Estimated by a model fitted to DFT

C-type scandium oxide, O vacancy defect complexed with a Zn dopant on a Sc site by surrogate HSE06 -> binding energy (positive if they attract) (Zn_Sc(0) + v_O(+2) → Zn_Sc–v_O(+2)) 0.94 eV
magnesium oxide, N dopant on an O site complexed with a Be dopant on a Mg site by ML-predicted HSE06 -> binding energy (positive if they attract) (Fermi level at the conduction band's bottom) 0.41 eV
zinc-blende ZnS (F-43m), Na on Zn's site next to Te on S's site by estimated HSE06 (remark: shallow levels aren't counted) -> transition level below conduction band (+3/+2) 3.31 eV
bixbyite indium oxide, Nb dopant on an In site complexed with a Be dopant on an In site by surrogate HSE06 -> binding energy (positive if they attract) (Fermi level at the host's own trapped hole's level) -0.37 eV
ZrO2 (P42/nmc), N migration by the vacancy mechanism, tetragonal, on O's site, paired with a vacancy of O, charge +1 by estimated r²SCAN -> migration barrier 1.12 eV
zinc blende Si₀.₅Ge₀.₅ (F-43m), In dopant on a Ge site complexed with a Ge-on-Si antisite, compositionally ordered alloy by ML-predicted HSE06 -> binding energy (positive if they attract) (Fermi level at the valence band's top) 0.06 eV
alpha-tin monoxide, Sn vacancy defect complexed with a Fe dopant on a Sn site by surrogate HSE06 (remark: shallow levels aren't counted) -> transition level above valence band (0/-1) 0.14 eV
cubic calcium fluoride, Ni interstitial complexed with a S dopant on a F site by ML-estimated HSE06 -> binding energy (positive if they attract) (S_F(-1) + Ni_i(+1) → S_F–Ni_i(0)) 1.49 eV
diamond cubic Si (Fd-3m), Ag on Si's site next to interstitial Cr by ML-predicted HSE06 -> binding energy (positive if they attract) (Ag_Si(0) + Cr_i(+1) → Ag_Si–Cr_i(+1)) 1.03 eV
hafnon (hafnium silicate), Na dopant on a Hf site complexed with an Al dopant on a Si site by ML-HSE06 (remark: shallow levels aren't counted) -> transition level above valence band (-1/-2) 1.28 eV
cubic boron arsenide, vanadium interstitial complexed with a Sn dopant on a B site by estimated HSE06 -> binding energy (positive if they attract) (Fermi level at mid-gap) -0.22 eV
HfZrO4 (Pc), C on O's site next to S on O's site, an ordered alloy by ML-predicted HSE06 -> binding energy (positive if they attract) (C_O(+2) + S_O(0) → C_O–S_O(+2)) 1.55 eV
monoclinic IGZO (P2/m), K dopant on a Ga site complexed with a Ga-on-Zn antisite, compositionally ordered alloy by ML-estimated HSE06 (remark: shallow levels aren't counted) -> transition level below conduction band (0/-1) 2.03 eV
gallium arsenide, Ni dopant on a Ga site complexed with a C dopant on an As site by ML-HSE06 -> binding energy (positive if they attract) (Fermi level at mid-gap) -0.49 eV
α-alumina (R-3c), Ni dopant on an Al site complexed with a N dopant on an O site by ML-HSE06 (remark: shallow levels aren't counted) -> transition level above valence band (-1/-2) 3.75 eV
monoclinic gallium oxide, N interstitial complexed with an O vacancy defect by estimated HSE06 (remark: shallow levels aren't counted) -> transition level above valence band (+3/+1) 1.16 eV
4H-silicon carbide, Na interstitial complexed with a F interstitial by surrogate HSE06 -> binding energy (positive if they attract) (F_i(+1) + Na_i(+1) → F_i–Na_i(+2)) 0.13 eV
bixbyite yttrium oxide (Ia-3), vacancy-assisted diffusion of substitutional Li on Y sites, q=-5 by ML-r²SCAN -> migration barrier 1.89 eV
beta-silicon nitride (P6₃/m), H interstitial complexed with an Ag dopant on a Si site by ML-HSE06 (remark: shallow levels aren't counted) -> transition level above valence band (-1/-2) 2.14 eV
HfO2 (P21/c), Te migration by the vacancy mechanism, monoclinic, on O's site, paired with a vacancy of O, charge 0 by ML-estimated HSE06 -> migration barrier 3.51 eV
rutile (titanium dioxide), C interstitial complexed with a Sc dopant on a Ti site by ML-HSE06 (remark: shallow levels aren't counted) -> transition level above valence band (-1/-2) 3.03 eV
cuprite cuprous oxide (Pn-3m), migration of the B interstitial, q=-1 by estimated r²SCAN -> migration barrier 1.13 eV
germanium, Fe interstitial complexed with a single vacancy by surrogate HSE06 -> binding energy (positive if they attract) (v_Ge(-1) + Fe_i(+1) → v_Ge–Fe_i(0)) 1.65 eV
rock salt titanium carbide (Fm-3m), vacancy-assisted diffusion of substitutional Nb on C sites by ML-r²SCAN -> migration barrier 5.1 eV